Formula, Space group, Method, Result
Au2Ga, Immm, ML-r2SCAN, absorption of a small sphere in water (400 to 700 nm) 14.3 μm²/μm³
MgHf12PbGe4C6, P-6, ML-r2SCAN, Young's modulus 232 GPa
Zr4AgN2, Cmcm, ML-r2SCAN, rms Fermi velocity 3.75 ×10⁵ m/s
Ca2IrAlF6, C2/m, ML-r2SCAN, electron polaron mass 5.4 m_e
Rb3TaS4, Pnma, ML-r2SCAN+rVV10, distance to the next valence band 0.001 eV
CdHg2Te3C3O15, P31c, ML-r2SCAN, longitudinal sound speed 3.88 km/s
Na2LiBiO4, P2/c, ML-r2SCAN+rVV10, elastic constant (C44) 47.0 GPa
La12Te2Ir3Pd3Se4, P2, ML-r2SCAN+rVV10, interband ε2 (0.5 eV) 38.9
Mn4Fe3Hg3, P4/mmm, ML-r2SCAN, largest atomic moment 3.87 μB
PbU2Se5, P2_1/c, ML-r2SCAN+rVV10 shifted to the HSE06 gap, birefringence at 589 nm 0.51
Fe5CoBe4Si6, P2, ML-r2SCAN, states at Fermi level 0.241 per eV per atom
SnRhAg2, P4/mmm, ML-r2SCAN, resistivity times mean free path 11.9 ×10⁻¹⁶ Ω m²
B2SbP, I-42d, ML-r2SCAN, birefringence 0.023
Cs2KPu3O12, R-3m, ML-r2SCAN+U, largest spin moment within a sphere 0.97 μB
(110) CeNbN3 surface, C2/c, ML-r2SCAN, filled surface states above valence top 0.268 eV
Nb14NiIr7Ru40N2, I-4m2, ML-r2SCAN, highest plasma frequency 4.40 eV